Assume the ML-estimated Young modulus of PrSb2H7O7 is 43.8 GPa.